Rough figures, taken from calculations and perturbed at random.

The approximate r2SCAN prediction for the impurity-vacancy binding energy (positive for attraction) of Si migration by the vacancy mechanism in Ir (Fm-3m, fcc, on Ir's site, paired with a vacancy of Ir) is 0.17 eV.
What does approximate r2SCAN give for the impurity-vacancy binding energy (positive for attraction) of titanium-vacancy-assisted migration of titanium-site tungsten in hcp Ti? 0.2 eV.
According to approximate r2SCAN, the impurity-vacancy binding energy (positive for attraction) for Mn migration by the vacancy mechanism in Pt (Fm-3m, fcc, on Pt's site, paired with a vacancy of Pt) (remark: In r2SCAN the guest polarises the host, so that the supercell has 16 Bohr magnetons at the lowest form, and 8 at the saddle) equals 0.05 eV.
The impurity-vacancy binding energy (positive for attraction) obtained with approximate r2SCAN for rhodium-vacancy-assisted migration of rhodium-site gold in fcc Rh is 0.3 eV.
The table lists the approximate r2SCAN impurity-vacancy binding energy (positive for attraction) for Co migration by the vacancy mechanism in Rh (Fm-3m, fcc, on Rh's site, paired with a vacancy of Rh) as -0.10 eV.
If you need the impurity-vacancy binding energy (positive for attraction) for rhodium-vacancy-assisted migration of rhodium-site molybdenum in fcc Rh, approximate r2SCAN gives about -0.1 eV.
The approximate r2SCAN result for the impurity-vacancy binding energy (positive for attraction) of titanium-vacancy-assisted migration of titanium-site tantalum in hcp Ti is about 0.07 eV.
We consider aluminum-vacancy-assisted migration of aluminum-site magnesium in fcc Al, for which the approximate r2SCAN impurity-vacancy binding energy (positive for attraction) is 0.04 eV.
